Machine-learning estimates, not calculations

ML-DFT-HSE06 gives a substitutional Ga impurity at the Si site complexed with a substitutional vanadium impurity at the Si site in 4H-SiC a binding energy (energy cost of separating the pair) for Ga_Si^{-1} + vanadium_Si^{-1} ⇌ (Ga_Si–vanadium_Si)^{-2} of -0.48 eV.
estimated HSE06 predicts that the Sb_Ge-Fe_i complex in rutile GeO2 has a binding energy for E_F pinned at mid-gap of -0.51 eV.
ML-HSE06 gives S on O's site next to Sn on In's site in bixbyite In2O3 a complex binding energy with E_F at mid-gap of -0.5 eV.
ML-predicted HSE06 predicts that the Re_Mo substitutional defect as a nearest neighbour of Cl at an interstitial site in molybdenite (MoS2) (P63/mmc) has a binding energy with the Fermi level at the valence band's top of -0.25 eV.
surrogate HSE06 gives Sr on the Si sublattice in the first coordination shell of a single C atom replacing Si in diamond cubic Si (Fd-3m) a E_B (neutral) of 1.42 eV.
surrogate HSE06 gives the 1NN complex of the C_i defect with a single O interstitial in C (Fd-3m) a binding energy (positive if they attract) (Fermi level at mid-gap) of 3.45 eV.
ML-predicted HSE06 predicts that a nearest-neighbor pair of an extra, interstitial hydrogen atom and zirconium on the titanium site in rutile TiO2 (remark: shallow levels aren't counted) has a +1/0 level, VBM-referenced of 3.16 eV.
ML-estimated r2SCAN predicts that Ba hopping via vacancies in GaSb (F-43m) (zinc-blende, on Ga's site, paired with a vacancy of Ga, charge -4) has a migration barrier of 2.36 eV.
surrogate r2SCAN gives the Fe_Ag–V_Ag complex in Ag (Fm-3m) (fcc) a long-range migration barrier of 0.74 eV.
estimated HSE06 gives F at a site normally held by N with substitutional Ta on the Ga site as its nearest neighbour in wurtzite GaN (P63mc) a fixed-charge binding energy (q = +4) of -1.94 eV.
surrogate HSE06 predicts that a nearest-neighbor pair of a missing Al atom and substitutional Sn on the Al sublattice in α-Al2O3 (remark: shallow levels aren't counted) has a transition level above valence band (+1/0) of 1.12 eV.
ML-predicted HSE06 gives F occupying one O site immediately neighbouring Li substituting for Zr in monoclinic ZrO2 a neutral binding energy of 4.83 eV.